Estimated by a model fitted to DFT

## P63/mmc Ru(0001) on Fm-3m LaSe(100)
ML-estimated r²SCAN+rVV10 results
work of interfacial separation: 2.26 J m⁻²

## P6/mmm YB2(10-11) on I4/mcm W5Si3(100)
ML-estimated r²SCAN+rVV10 results
work of interfacial separation: 2.74 J m⁻²

## P4/mmm BaNb4O6(001) on Pm-3m NiAl(110)
ML-estimated r²SCAN+rVV10 results
work of interfacial separation: 1.5 J m⁻²

## Fm-3m GeTe(110) on I4/mcm SrS2(112)
ML-estimated r²SCAN+rVV10 results
work of interfacial separation: 0.79 J m⁻²

## zinc telluride (110) grown on barium bismuthate (010)
ML-estimated r²SCAN+rVV10 results
work of interfacial separation: 0.85 J m⁻²

## P63/mmc Ti2InN(10-10) on R-3m CuAlO2(01-12)
ML-estimated r²SCAN+rVV10 results
remark: this method failed a lab check: work of separation
work of interfacial separation: 0.76 J m⁻²

## thulium(0001) grown on Sr3As4(010)
ML-estimated r²SCAN+rVV10 results
remark: this method failed a lab check: work of separation
work of interfacial separation: 1.94 J m⁻²

## copper(111) on strontium molybdate (001) (scheelite type)
ML-estimated r²SCAN+rVV10 results
remark: this method failed a lab check: a work of adhesion's change between two substrates
work of separation (WoS): 0.64 J m⁻²

## potassium azide (001) grown on manganese dioxide (100)
ML-estimated r²SCAN+rVV10 results
work of interfacial separation: 0.99 J m⁻²

## Pm-3m BaMoO3(111) on P42/mnm RuO2(100)
ML-estimated r²SCAN+rVV10 results
work of interfacial separation: 3.63 J m⁻²

## nickel monosilicide (001) grown on titanium dioxide (100) (P42/mnm)
ML-estimated r²SCAN+rVV10 results
remark: this method failed a lab check: work of separation
work of interfacial separation: 1.3 J m⁻²

## P63/mmc CaIn2P2(0001) on R-3m Ba3P2O8(0001)
ML-estimated r²SCAN+rVV10 results
work of interfacial separation: 0.28 J m⁻²